Surrogate-model predictions

Crystal & Symmetry & System & Method & Result \\
\hline
ordered Hf$_{0.5}$Zr$_{0.5}$O$_2$ & Pc & Fe substituting for Hf adjacent to Ga substituting for Zr, atomically ordered alloy & ML-estimated HSE06 & pairing energy (Fe$_\text{Hf}^{-}$ + Ga$_\text{Zr}^{-}$ ⇌ (Fe$_\text{Hf}$-Ga$_\text{Zr}$)$^{2-}$, positive = bound) -0.03 eV \\
HfO2 & Pca21 & La on Hf's site next to interstitial Na & ML-predicted HSE06 & pairing energy (Fermi level at the host's own trapped hole's level, positive = bound) -0.04 eV \\
C & Fd$\bar{3}$m & P on a lattice site adjacent to Sb on a lattice site & estimated HSE06 & pairing energy (neutral pair from neutral constituents, positive = bound) 0.36 eV \\
beta-Ga$_2$O$_3$ & C2/m & Fe interstitial adjacent to a H interstitial & ML-predicted HSE06 & pairing energy (neutral pair from neutral constituents, positive = bound) 0.31 eV \\
InGaZnO$_4$ & P2/m & Mn substituting for In adjacent to the Ga self-interstitial, atomically ordered alloy & ML-predicted HSE06 & pairing energy (Mn$_\text{In}^{0}$ + Ga$_\text{i}^{3+}$ ⇌ (Mn$_\text{In}$-Ga$_\text{i}$)$^{3+}$, positive = bound) 1.12 eV \\
zinc-blende CdTe & F-43m & Ag on Cd's site next to a vacancy of Cd & ML-predicted HSE06 & pairing energy (neutral pair from neutral constituents, positive = bound) 0.37 eV \\
α-quartz SiO$_2$ & - & As substituting for Si adjacent to Na substituting for Si & ML-estimated HSE06 & pairing energy (E$_F$ at the VBM, positive = bound) -0.04 eV \\
diamond cubic Si & Fd$\bar{3}$m & As on a lattice site adjacent to a Cr interstitial & ML-HSE06 & pairing energy (neutral pair from neutral constituents, positive = bound) 0.16 eV \\
wurtzite GaN & P63mc & In on Ga's site next to K on Ga's site & ML-predicted HSE06 & pairing energy (In$_\text{Ga}^{0}$ + K$_\text{Ga}^{2-}$ ⇌ (In$_\text{Ga}$-K$_\text{Ga}$)$^{2-}$, positive = bound) -0.06 eV \\
cassiterite (SnO$_2$) & - & C substituting for O adjacent to F substituting for O & ML-predicted HSE06 & pairing energy (C$_\text{O}^{-}$ + F$_\text{O}^{+}$ ⇌ (C$_\text{O}$-F$_\text{O}$)$^{0}$, positive = bound) 0.72 eV \\
4H-SiC & - & Sr substituting for C adjacent to the C self-interstitial & ML-predicted HSE06 & pairing energy (Sr$_\text{C}^{2+}$ + C$_\text{i}^{+}$ ⇌ (Sr$_\text{C}$-C$_\text{i}$)$^{3+}$, positive = bound) 2.05 eV \\
zinc-blende ZnSe & - & Ti substituting for Zn adjacent to a K interstitial & estimated HSE06 & pairing energy (E$_F$ at the VBM, positive = bound) -0.72 eV \\
hexagonal BN & - & B-on-N antisite defect adjacent to a Cu interstitial & estimated HSE06 & pairing energy (B$_\text{N}^{0}$ + Cu$_\text{i}^{2+}$ ⇌ (B$_\text{N}$-Cu$_\text{i}$)$^{2+}$, positive = bound) 1.43 eV \\
bixbyite In$_2$O$_3$ & - & N substituting for O adjacent to a Cr interstitial & ML-estimated HSE06 & pairing energy (N$_\text{O}^{-}$ + Cr$_\text{i}^{2+}$ ⇌ (N$_\text{O}$-Cr$_\text{i}$)$^{+}$, positive = bound) 1.54 eV \\
β-Si3N4 & P63/m & Zn on Si's site next to Zr on Si's site & estimated HSE06 & pairing energy (neutral pair from neutral constituents, positive = bound) 0.41 eV \\
wurtzite ZnO & P63mc & C on O's site next to interstitial H & surrogate HSE06 & pairing energy (neutral pair from neutral constituents, positive = bound) 1.97 eV \\
monoclinic ZrO$_2$ & - & La substituting for Zr adjacent to Zn substituting for Zr & ML-estimated HSE06 & pairing energy (La$_\text{Zr}^{0}$ + Zn$_\text{Zr}^{0}$ ⇌ (La$_\text{Zr}$-Zn$_\text{Zr}$)$^{0}$, positive = bound) 1.44 eV \\
zinc-blende InP & F-43m & Ag on In's site next to Mg on In's site & surrogate HSE06 & pairing energy (Ag$_\text{In}^{2-}$ + Mg$_\text{In}^{-}$ ⇌ (Ag$_\text{In}$-Mg$_\text{In}$)$^{3-}$, positive = bound) -0.56 eV \\
bromellite (BeO) & - & Be vacancy defect adjacent to a C interstitial & surrogate HSE06 & pairing energy (Vac$_\text{Be}^{2-}$ + C$_\text{i}^{+}$ ⇌ (Vac$_\text{Be}$-C$_\text{i}$)$^{-}$, positive = bound) 3.44 eV \\
hexagonal La$_2$O$_3$ & - & C substituting for O adjacent to the O self-interstitial & ML-estimated HSE06 & pairing energy (C$_\text{O}^{2-}$ + O$_\text{i}^{2-}$ ⇌ (C$_\text{O}$-O$_\text{i}$)$^{4-}$, positive = bound) -0.26 eV \\
α-Al$_2$O$_3$ & - & Ni interstitial adjacent to the O self-interstitial & ML-HSE06 & pairing energy (Ni$_\text{i}^{0}$ + O$_\text{i}^{0}$ ⇌ (Ni$_\text{i}$-O$_\text{i}$)$^{0}$, positive = bound) 1.77 eV \\
rhombohedral perovskite LaAlO$_3$ & - & Mo substituting for Al adjacent to Ti substituting for La & estimated HSE06 & pairing energy (Mo$_\text{Al}^{0}$ + Ti$_\text{La}^{-}$ ⇌ (Mo$_\text{Al}$-Ti$_\text{La}$)$^{-}$, positive = bound) 0.57 eV \\
zinc-blende GaSb & F-43m & C on Ga's site next to Ge on Ga's site & surrogate HSE06 & pairing energy (C$_\text{Ga}^{-}$ + Ge$_\text{Ga}^{+}$ ⇌ (C$_\text{Ga}$-Ge$_\text{Ga}$)$^{0}$, positive = bound) 0.35 eV \\
B3 AlAs & - & Fe substituting for Al adjacent to a Be interstitial & surrogate HSE06 & pairing energy (Fe$_\text{Al}^{-}$ + Be$_\text{i}^{0}$ ⇌ (Fe$_\text{Al}$-Be$_\text{i}$)$^{-}$, positive = bound) 0.47 eV \\
2H-WS2 & P63/mmc & Nb on W's site next to interstitial Co & ML-estimated HSE06 & pairing energy (E$_F$ at the CBM, positive = bound) 0.35 eV \\
zircon-type HfSiO$_4$ & - & Zr substituting for Hf adjacent to a H interstitial & estimated HSE06 & pairing energy (Zr$_\text{Hf}^{0}$ + H$_\text{i}^{+}$ ⇌ (Zr$_\text{Hf}$-H$_\text{i}$)$^{+}$, positive = bound) 0 eV \\
2H-AlN & - & Zn substituting for Al adjacent to a K interstitial & ML-HSE06 & pairing energy (E$_F$ at the CBM, positive = bound) 0.7 eV \\
2H-WSe$_2$ & - & Ga substituting for W adjacent to N substituting for Se & ML-HSE06 & pairing energy (Ga$_\text{W}^{-}$ + N$_\text{Se}^{-}$ ⇌ (Ga$_\text{W}$-N$_\text{Se}$)$^{2-}$, positive = bound) -0.24 eV \\
quartz-type GeO$_2$ & - & I substituting for O adjacent to Ti substituting for Ge & ML-estimated HSE06 & pairing energy (neutral pair from neutral constituents, positive = bound) 0.49 eV \\
zinc-blende GaP & F$\bar{4}$3m & Be substituting for Ga adjacent to a Cl interstitial & ML-HSE06 & pairing energy (Be$_\text{Ga}^{-}$ + Cl$_\text{i}^{+}$ ⇌ (Be$_\text{Ga}$-Cl$_\text{i}$)$^{0}$, positive = bound) 1.04 eV \\
cubic Sc$_2$O$_3$ & Ia$\bar{3}$ & Be substituting for Sc adjacent to N substituting for O & surrogate HSE06 & pairing energy (neutral pair from neutral constituents, positive = bound) 2.09 eV \\
zinc-blende Si$_{0.5}$Ge$_{0.5}$ & F$\bar{4}$3m & Sn substituting for Ge adjacent to an O interstitial, atomically ordered alloy & ML-estimated HSE06 & pairing energy (Sn$_\text{Ge}^{0}$ + O$_\text{i}^{0}$ ⇌ (Sn$_\text{Ge}$-O$_\text{i}$)$^{0}$, positive = bound) 0.02 eV \\